Calculated results with some random noise added

formula	symmetry	case	theory	remark	result
HfO2	Pca21	Si on Hf's site next to Y on Hf's site	approximate HSE06	the host may rearrange around Si_Hf–Y_Hf(+2); the host may rearrange around Y_Hf(+1)	charge-conserving binding energy for Si_Hf(+1) + Y_Hf(+1) → Si_Hf–Y_Hf(+2) 0.05 eV
diamond cubic Si	Fd-3m	Au occupying one Si site in the first coordination shell of Ga at a site normally held by Si	approximate HSE06	-	energy gain upon Au_Si(-1) + Ga_Si(-1) → Au_Si–Ga_Si(-2) 0.37 eV